{"compound": "KNaLa2TiVO8", "space_group": "P4mm, #99", "method": "ML-r2SCAN+U", "bulk modulus B_0 [GPa]": 100}
{"compound": "CaEu3Mg2Ga13Pt3", "space_group": "Cmcm, #63", "method": "ML-r²SCAN", "bulk modulus B_0 [GPa]": 77}
{"compound": "ordered CdTe0.25S0.75", "space_group": "P-43m, #215", "method": "ML-r²SCAN", "bulk modulus B_0 [GPa]": 54}
{"compound": "WSbAsSe2", "space_group": "P312, #149", "method": "ML-r²SCAN", "bulk modulus B_0 [GPa]": 27}
{"compound": "ordered InTe0.5S2.5", "space_group": "P1, #1", "method": "ML-r2SCAN+rVV10", "bulk modulus B_0 [GPa]": 19}
{"compound": "KHf4Nb2N9", "space_group": "P-1, #2", "method": "ML-r²SCAN", "bulk modulus B_0 [GPa]": 79}
{"compound": "YRu", "space_group": "Pm-3m", "method": "ML-r²SCAN", "bulk modulus B_0 [GPa]": 121}
{"compound": "Hf5TiMo12O47Se", "space_group": "P3m1", "method": "ML-r2SCAN+rVV10", "bulk modulus B_0 [GPa]": 39}
{"compound": "TiTa3N6", "space_group": "R3, #146", "method": "ML-r²SCAN", "bulk modulus B_0 [GPa]": 283}
{"compound": "Sc4Nb11Ga6Re4Rh", "space_group": "P4/m, #83", "method": "ML-r²SCAN", "bulk modulus B_0 [GPa]": 168}
{"compound": "NaAlGe2O6", "space_group": "C2/c", "method": "ML-r2SCAN+rVV10", "bulk modulus B_0 [GPa]": 117}
{"compound": "Mn2Al3Sb12Rh4", "space_group": "Pnma, #62", "method": "ML-r²SCAN", "bulk modulus B_0 [GPa]": 87}
{"compound": "Ba3SrTe10Cl4", "space_group": "P1, #1", "method": "ML-r²SCAN", "bulk modulus B_0 [GPa]": 21}
{"compound": "Pd14Os3Ir15", "space_group": "P1, #1", "method": "ML-r²SCAN", "bulk modulus B_0 [GPa]": 285}
{"compound": "ZnMnB2O5", "space_group": "P2_1/c, #14", "method": "ML-r2SCAN+U", "bulk modulus B_0 [GPa]": 122}
{"compound": "Mn5Rh4", "space_group": "I4/mmm, #139", "method": "ML-r²SCAN", "bulk modulus B_0 [GPa]": 157}
{"compound": "Zn3CdHg2S6", "space_group": "Pna2_1, #33", "method": "ML-r2SCAN+rVV10", "bulk modulus B_0 [GPa]": 70}
{"compound": "GdSnAsO6", "space_group": "P312, #149", "method": "ML-r²SCAN", "bulk modulus B_0 [GPa]": 166}
{"compound": "Ca4SbCl5", "space_group": "C2/m, #12", "method": "ML-r²SCAN", "bulk modulus B_0 [GPa]": 23}
{"compound": "Sr8CdCo10Ni5Sb16", "space_group": "Cm, #8", "method": "ML-r2SCAN+rVV10", "bulk modulus B_0 [GPa]": 67}
{"compound": "Sc8As3PSe3", "space_group": "R-3m", "method": "ML-r²SCAN", "bulk modulus B_0 [GPa]": 82}
{"compound": "ThBiSb", "space_group": "I4/mmm, #139", "method": "ML-r²SCAN", "bulk modulus B_0 [GPa]": 73}
{"compound": "Y2MnCoSi2", "space_group": "P-4m2", "method": "ML-r²SCAN", "bulk modulus B_0 [GPa]": 88}
{"compound": "RbNaCdTe2", "space_group": "I-4m2, #119", "method": "ML-r2SCAN+rVV10", "bulk modulus B_0 [GPa]": 21}
{"compound": "SrCoSi", "space_group": "P4/nmm, #129", "method": "ML-GGA-PBEsol", "bulk modulus B_0 [GPa]": 39}
{"compound": "ZrOSe", "space_group": "P4/nmm, #129", "method": "ML-r2SCAN+rVV10", "bulk modulus B_0 [GPa]": 143}
{"compound": "CaZnCo2Br8", "space_group": "Pmmm, #47", "method": "ML-r2SCAN+U", "bulk modulus B_0 [GPa]": 17}
{"compound": "RuGaZnIn", "space_group": "F-43m, #216", "method": "ML-r2SCAN+rVV10", "bulk modulus B_0 [GPa]": 138}
{"compound": "Ir2Ni11In3S2", "space_group": "I4/mmm", "method": "ML-r²SCAN", "bulk modulus B_0 [GPa]": 160}
{"compound": "NbNi12Sb3", "space_group": "P4/mmm, #123", "method": "ML-GGA-PBEsol", "bulk modulus B_0 [GPa]": 201}
{"compound": "ScNi3B", "space_group": "Pm-3m, #221", "method": "ML-r²SCAN", "bulk modulus B_0 [GPa]": 179}
{"compound": "Zr2Rh3NAs4", "space_group": "P-3m1, #164", "method": "ML-r²SCAN", "bulk modulus B_0 [GPa]": 170}